Surrogate-model predictions

Q: What does ML-predicted r²SCAN+rVV10 give for Fd-3m LiZn(111) on Pm-3n Nb3Ge(111)?
A: The ideal work of separation (W_sep) is 2.76 J m⁻².

Task: estimate the ML-predicted r²SCAN+rVV10 result for F-43m ZnSe (100) covered by C2221 BaNb2O6 (021).
Answer: ideal work of separation (W_sep) 0.54 J m⁻²

Q: What does ML-predicted r²SCAN+rVV10 give for Pm-3m Ca3PN (110) covered by P4/mbm V3B2 (201) (remark: this method failed a lab check: work of separation)?
A: The ideal work of separation (W_sep) is 1.35 J m⁻².

Task: estimate the ML-predicted r²SCAN+rVV10 result for I4/mmm KAgO (101) covered by P3121 GeO2 (10-10).
Answer: ideal work of separation (W_sep) 1.03 J m⁻²

Task: estimate the ML-predicted r²SCAN+rVV10 result for P4mm PbTiO3 (210) covered by Im-3m Cs (110) (remark: this method failed a lab check: work of separation).
Answer: ideal work of separation (W_sep) 1.16 J m⁻²

Q: What does ML-predicted r²SCAN+rVV10 give for P4/nmm InBi (102) covered by Fm-3m Pt (100)?
A: The ideal work of separation (W_sep) is 2.85 J m⁻².

Task: estimate the ML-predicted r²SCAN+rVV10 result for P-3m1 La2O3 (0001) covered by P42/mnm TiO2 (110).
Answer: ideal work of separation (W_sep) 1.7 J m⁻²

Q: What does ML-predicted r²SCAN+rVV10 give for P-3m1 Co2AlSi2 (0001) covered by Pm-3n V3Sn (111)?
A: The ideal work of separation (W_sep) is 4.54 J m⁻².

Task: estimate the ML-predicted r²SCAN+rVV10 result for P6222 NbSi2 (0001) covered by P63/mmc NbSe2 (0001).
Answer: ideal work of separation (W_sep) 1.35 J m⁻²

Task: estimate the ML-predicted r²SCAN+rVV10 result for Fm-3m Pt(100) on Pm-3m TmIn3(100).
Answer: ideal work of separation (W_sep) 4.37 J m⁻²

Q: What does ML-predicted r²SCAN+rVV10 give for Immm Na2PtO2 (001) covered by Fm-3m KBr (100)?
A: The ideal work of separation (W_sep) is 0.58 J m⁻².

Q: What does ML-predicted r²SCAN+rVV10 give for Pm-3m ScF3(110) on P4/nmm LaCuOSe(100)?
A: The ideal work of separation (W_sep) is 0.79 J m⁻².